Estimates only: a machine-learned model predicted what each named method would give, and no value below is a calculation or measurement. Some random noise has been added.

For the interstitial detachment energy (cost of moving the added interstitial far from the cluster, all species neutral) of an interstitial Al atom held at a complex of one vacancy and one Zn on adjoining lattice sites in silicon, ML-HSE06 yields 5.0 eV.
The entry for interstitial Ta adjacent to a single Hf atom replacing Ge in SiGe records the ML-HSE06 pair dissociation energy (energy needed to split the neutral pair into isolated neutral defects) as about 1.47 eV.
The predicted defect-pair binding energy (all species neutral, positive for attraction) for the La-on-Si substitution next to a single vanadium atom replacing Si in SiGe, ordered as zinc blende (the real alloy is random), using ML-HSE06, is 1.8 eV.
The defect-pair binding energy (all species neutral, positive for attraction) obtained with ML-HSE06 for Sr on the Si sublattice immediately neighbouring one B atom in an interstitial position in silicon is about 3.3 eV.
Entry for the Mn interstitial trapped by the dopant-decorated vacancy Sn3V in Ge: ML-HSE06 sequential binding energy (energy with which the preformed neutral cluster holds one further neutral interstitial) = 2.20 eV.
For the pairwise binding energy of one Zr atom in an interstitial position next to Na on a host lattice site in Si (remark: all defects neutral), ML-HSE06 yields 2.88 eV.
The pair binding strength (energy by which the neutral pair lies below its separate neutral constituents) for Si (Fd-3m) containing a single Al interstitial and the Zn-on-Si substitution as nearest neighbours, according to ML-HSE06, is 2.5 eV.
For reference, the ML-HSE06 total cluster binding energy for the vacancy-dopant cluster Zn2As2V in silicon (remark: all defects neutral) is 6.7 eV.
ML-HSE06 predicts the incremental interstitial binding energy for the Sn4V cluster in Ge (Fd-3m) with interstitial H attached (remark: all defects neutral) to be about 1.4 eV.
Turning to SiGe (F-43m) with one Ru atom in place of a host Ge atom sitting right next to N substituting for Ge, the ML-HSE06 neutral complex binding energy amounts to 1.3 eV.
ML-HSE06 association energy (energy released on pairing, with all species neutral) for the nearest-neighbour configuration of substitutional Au on the Ge site and one Se atom in place of a host Si atom in SiGe, ordered as zinc blende (the real alloy is random): 2.2 eV.
[ML-HSE06] The sequential binding energy (energy with which the preformed neutral cluster holds one further neutral interstitial) for Si containing the Ru_i defect attached to a dopant-vacancy complex of composition Mg4V is 2.9 eV.
The ML-HSE06 data give the total binding energy (energy released on assembling the neutral cluster from isolated neutral defects) for a complex of one vacancy and two In and two Be on adjoining lattice sites in germanium as 3.1 eV.
System: a single Ta interstitial directly beside the Zn_Si substitutional defect in silicon; functional: ML-HSE06; association energy (energy released on pairing, with all species neutral): about 2.47 eV.
Evaluating the pairing energy (isolated neutral defects minus neutral pair, positive if bound) for germanium containing substitutional Zr on the Ge site and the Na interstitial as nearest neighbours with ML-HSE06 gives 0.6 eV.
ML-HSE06 pair binding energy (energy of the isolated neutral defects minus that of the neutral pair) for a single Cu atom replacing Ge in the first coordination shell of Nb on the Si sublattice in SiGe (F-43m): 2.09 eV.
The ML-HSE06 data give the stepwise interstitial binding energy for Ru at an interstitial site held at the B3V cluster in germanium (remark: all defects neutral) as 4.08 eV.
